Properties predicted by machine learning for materials that may not exist (not first-principles results)

Formula, Space group, Case, Theory, Remark, Result
triclinic Na3MnTi2S6, P-1, "Mg atom occupying a Na lattice site (Mg_Na), in the growth that favours it most", ML-r2SCAN with HSE06 band edges, further charges may be stable, defect formation enthalpy with the Fermi energy at midgap 0.23 eV
orthorhombic BaPO2Br, Cmcm, "antisite Ba on the P sublattice (Ba_P), in the growth that favours it most", ML-r2SCAN with HSE06 band edges, further charges may be stable, defect formation enthalpy with the Fermi energy at midgap 3.15 eV
tetragonal ordered AgIn0.5Ga0.5S2, I-4, "Co atom occupying a Ga lattice site (Co_Ga), in the growth that favours it most", ML-r2SCAN with HSE06 band edges, further charges may be stable, defect formation enthalpy with the Fermi energy at midgap 0.49 eV
GaSc3O6, R-3, "Sc vacancy, in the growth that favours it most", ML-r2SCAN with HSE06 band edges, further charges may be stable, defect formation enthalpy with the Fermi energy at midgap 1.56 eV
LiNbO3, R-3, "W on Nb's site, in the growth that favours it most", ML-r2SCAN with HSE06 band edges, further charges may be stable, defect formation enthalpy with the Fermi energy at midgap -1.11 eV
AgMg2InSe4, I-42m, "N on Se's site, in the growth that favours it most", ML-r2SCAN+rVV10 with HSE06 band edges, further charges may be stable, defect formation enthalpy with the Fermi energy at midgap 3.18 eV
monoclinic ordered Bi2Se2.5S0.5, P21, "Li atom occupying a Se lattice site (Li_Se), in the growth that favours it most", ML-r2SCAN+rVV10 with HSE06 band edges, further charges may be stable, defect formation enthalpy with the Fermi energy at midgap 0.64 eV
triclinic ordered In0.5Ga1.5O3, P-1, vacant In site (Va_In), "an ML model of the study of a defect (r2SCAN, against HSE06's band edges, with one trapped carrier's self-interaction removed)", further charges may be stable, defect formation energy at mid-gap under the most favorable growth conditions 5.97 eV
tetragonal KIn5Se8, P-42m, "vacant Se site (Va_Se), in the growth that favours it most", ML-r2SCAN+rVV10 with HSE06 band edges, further charges may be stable, defect formation enthalpy with the Fermi energy at midgap 0.81 eV
monoclinic C6H12O, Pc, P atom occupying a C lattice site (P_C), "an ML model of the study of a defect (r2SCAN+rVV10, against HSE06's band edges)", further charges may be stable, defect formation energy at mid-gap under the most favorable growth conditions 2.65 eV
rhombohedral Sr2O(CN2), R-3m, "Mg atom occupying an O lattice site (Mg_O), in the growth that favours it most", ML-r2SCAN with HSE06 band edges, further charges may be stable, defect formation enthalpy with the Fermi energy at midgap 2.34 eV
monoclinic ordered CuInTe1.5S0.5, C2, Zn interstitial (Zn_i), "an ML model of the study of a defect (r2SCAN+rVV10, against HSE06's band edges)", further charges may be stable, defect formation energy at mid-gap under the most favorable growth conditions 2.26 eV
orthorhombic IrAsSe, Pbca, "vacant Se site (Va_Se), in the growth that favours it most", ML-r2SCAN with HSE06 band edges, further charges may be stable, defect formation enthalpy with the Fermi energy at midgap 2.66 eV
monoclinic YCuS2, P21/c, "vacant Cu site (Va_Cu), in the growth that favours it most", ML-r2SCAN with HSE06 band edges, further charges may be stable, defect formation enthalpy with the Fermi energy at midgap -0.20 eV
monoclinic Bi2(SeO3)2(SeO4), C2/c, N atom occupying a Bi lattice site (N_Bi), "an ML model of the study of a defect (r2SCAN, against HSE06's band edges)", further charges may be stable, defect formation energy at mid-gap under the most favorable growth conditions 3.63 eV
tetragonal CsDyS4, P4/nbm, "Cl atom occupying a S lattice site (Cl_S), in the growth that favours it most", ML-r2SCAN+rVV10 with HSE06 band edges, further charges may be stable, defect formation enthalpy with the Fermi energy at midgap 1.56 eV